At the ML-r²SCAN+SOC level, La3SbS6 (R-3) shows a conduction-band spin-splitting coefficient α of 0.0000 eV Å. At the ML-r²SCAN+SOC level, ZnInPS (R3m) shows a conduction-band spin-splitting coefficient α of 0.0914 eV Å. According to ML-r²SCAN+SOC, BiCsO₃ (P6₃/mmc) has a conduction-band spin-splitting coefficient α of 0.0000 eV Å. At the ML-r²SCAN+SOC level, DyGaGeAuO₇ (P2₁) shows a conduction-band spin-splitting coefficient α of 0.1351 eV Å. According to ML-r²SCAN+SOC, Si₁₃H₈Cl₂INO (P1̄) has a conduction-band spin-splitting coefficient α of 0.0000 eV Å. According to ML-r²SCAN+SOC, SrRb₂O₂ (C2/m) has a conduction-band spin-splitting coefficient α of 0.0000 eV Å. According to ML-r²SCAN+SOC, C₁₂H₁₄Br₆N₂ (P1̄) has a conduction-band spin-splitting coefficient α of 0.0000 eV Å. At the ML-r²SCAN+SOC level, ZrGa₂BaSe₆ (C2/c) shows a conduction-band spin-splitting coefficient α of 0.0000 eV Å. According to ML-r²SCAN+SOC, LaSb₃O₉ (P2₁/m) has a conduction-band spin-splitting coefficient α of 0.0000 eV Å. At the ML-r²SCAN+SOC level, Cs5TcO6 (C2/m) shows a conduction-band spin-splitting coefficient α of 0.0000 eV Å. At the ML-r²SCAN+SOC level, PbFr₂O₂ (P1̄) shows a conduction-band spin-splitting coefficient α of 0.0000 eV Å. At the ML-r²SCAN+SOC level, ZrSi₂S₆ (P2₁/c) shows a conduction-band spin-splitting coefficient α of 0.0000 eV Å. At the ML-r²SCAN+SOC level, HgAc₂O₄ (C2/m) shows a conduction-band spin-splitting coefficient α of 0.0000 eV Å. According to ML-r²SCAN+SOC, C₄H₄N₄O (P2₁/c) has a conduction-band spin-splitting coefficient α of 0.0000 eV Å. At the ML-r²SCAN+SOC level, NaKPb2Br6 (R3) shows a conduction-band spin-splitting coefficient α of 1.2207 eV Å. According to ML-r²SCAN+SOC, RbLiGeF6 (Pnma) has a conduction-band spin-splitting coefficient α of 0.0000 eV Å. At the ML-r²SCAN+SOC level, CaKF3 (P42/mmc) shows a conduction-band spin-splitting coefficient α of 0.0000 eV Å. At the ML-r²SCAN+SOC level, Tc₂Al₂MgSe₅S₃ (I4̄2d) shows a conduction-band spin-splitting coefficient α of 0.0715 eV Å. At the ML-r²SCAN+SOC level, ZrTlLiCl₆ (P3̄1c) shows a conduction-band spin-splitting coefficient α of 0.0000 eV Å. At the ML-r²SCAN+SOC level, C10H9I4N3Si (P21/m) shows a conduction-band spin-splitting coefficient α of 0.0000 eV Å. At the ML-r²SCAN+SOC level, AgAsO₄ (Cmcm) shows a conduction-band spin-splitting coefficient α of 0.0000 eV Å. According to ML-r²SCAN+SOC, ordered Rb₀.₅K₀.₂₅Na₀.₂₅Cl (P2/m) has a conduction-band spin-splitting coefficient α of 0.0000 eV Å. At the ML-r²SCAN+SOC level, TiLi₂N₂ (P4₂/nmc) shows a conduction-band spin-splitting coefficient α of 0.0000 eV Å. According to ML-r²SCAN+SOC, ZnEr₂O₄ (Fd3̄m) has a conduction-band spin-splitting coefficient α of 0.0000 eV Å. At the ML-r²SCAN+SOC level, SrNbBO5 (C2/c) shows a conduction-band spin-splitting coefficient α of 0.0000 eV Å. At the ML-r²SCAN+SOC level, In2(PO4)(OH) (Pnma) shows a conduction-band spin-splitting coefficient α of 0.0000 eV Å. At the ML-r²SCAN+SOC level, Cs₂AsS₅ (P1̄) shows a conduction-band spin-splitting coefficient α of 0.0000 eV Å. At the ML-r²SCAN+SOC level, Lu₂S₆O₂₁ (P1̄) shows a conduction-band spin-splitting coefficient α of 0.0000 eV Å. According to ML-r²SCAN+SOC, CdK₂RbCl₅ (Immm) has a conduction-band spin-splitting coefficient α of 0.0000 eV Å. According to ML-r²SCAN+SOC, AlMgRbF₆ (Imma) has a conduction-band spin-splitting coefficient α of 0.0000 eV Å. According to ML-r²SCAN+SOC, RaGaF5 (C2/c) has a conduction-band spin-splitting coefficient α of 0.0000 eV Å. According to ML-r²SCAN+SOC, Sr₃B₂Te₉O₂₆ (P1̄) has a conduction-band spin-splitting coefficient α of 0.0000 eV Å.